* a-Se0.43Te0.39Ge0.18: ML-r2SCAN+D3 (remark: a learned potential made the glass) formation energy -0.03 eV atom⁻¹
* Sr3CaY8O16 [#4], point defect V_Y⁰, Y-rich: ML-r2SCAN formation enthalpy 13.34 eV
* SrSb2F12 [#2], point defect F_i: ML-r2SCAN+rVV10 with HSE06 band edges (remark: further charges may be stable) E(1-/0) - E_VBM 3.15 eV
* CuZnF5 [#14], (011) face, from the bulk band edges: ML-r2SCAN ionization potential 9.85 eV